{"compound": "Ag2 S1 Se3 Si1 Sr1", "space_group": "P1, triclinic", "method": "ML-r²SCAN+rVV10", "largest phonon DOS gap [cm⁻¹]": 125}
{"compound": "Ba1 Cu2 Eu1 F2 Te2", "space_group": "P4mm, tetragonal", "method": "ML-DFT (r2SCAN)", "separation of the two highest valence bands in the VBM spin channel [eV]": 0.000}